Machine-learning estimates, not calculations

compound & method & remark & work of separation W_sep [J m⁻²] \\
\hline
Sr-terminated SrSnO3(010) (orthorhombic perovskite type)/Ag(111) interface & estimated r²SCAN+rVV10 & this method failed a lab check: a work of adhesion's change between two substrates & 0.68 \\
Ti3Se4(10-10)/CrB(010) & estimated r²SCAN+rVV10 & - & 2.39 \\
Ni3P(110)/TiAlN2(110) [rock salt (100)] & estimated r²SCAN+rVV10 & - & 2.3 \\
Ta(100)/V2AlC(0001) & estimated r²SCAN+rVV10 & - & 4.47 \\
1T'-MoTe2(001)/ZnSnF6(01-12) & estimated r²SCAN+rVV10 & this method failed a lab check: work of separation & 0.18 \\
YbIn(100)/Sb(0001) & estimated r²SCAN+rVV10 & - & 1.38 \\
c-BN(110)/ZnRh2O4(110) & estimated r²SCAN+rVV10 & - & 1.8 \\
V2GaC(0001)/TaGe2(0001) & estimated r²SCAN+rVV10 & - & 5.41 \\
Ba2ZnAs2(010)/YPtSb(110) & estimated r²SCAN+rVV10 & - & 0.84 \\
Li3Sb(111)/Ga2Te5(100) & estimated r²SCAN+rVV10 & - & 0.54 \\
MoSi2(101)/BeO2H2(001) & estimated r²SCAN+rVV10 & this method failed a lab check: work of separation & 0.53 \\
Pm-3m Ti3AlN(100) on P213 CoSi(100) & estimated r²SCAN+rVV10 & - & 3.32 \\
Pm-3m TiIr3(100) on Pa-3 RuS2(100) & estimated r²SCAN+rVV10 & this method failed a lab check: work of separation & 3.49 \\
BaNbO3(100)/HfIr3(100) & estimated r²SCAN+rVV10 & - & 3.99 \\
Ba2PCl(10-14)/MgSb2O6(001) & estimated r²SCAN+rVV10 & - & 2.12 \\
Ni2Si(001)/Ru7B3(10-10) & estimated r²SCAN+rVV10 & - & 4.94 \\
P42/mnm TaO2(110) on P42/mnm RuO2(110) & estimated r²SCAN+rVV10 & - & 2.26 \\
Fd-3m YIr2(110) on Fm-3m Na2Se(110) & estimated r²SCAN+rVV10 & this method failed a lab check: work of separation & 1.33 \\
TiSi2(001) (Cmcm)/HoMg(100) & estimated r²SCAN+rVV10 & - & 2.66 \\
NbB(010)/Pd(111) & estimated r²SCAN+rVV10 & - & 5.18 \\
LuMg(111)/Tm(0001) & estimated r²SCAN+rVV10 & - & 2.25 \\
Bi2OS2(001)/ZnTe(100) & estimated r²SCAN+rVV10 & - & 0.34 \\
LiZn(110)/ZrS(001) & estimated r²SCAN+rVV10 & - & 0.92 \\
ScPt3(110)/TiO(201) & estimated r²SCAN+rVV10 & - & 3.73 \\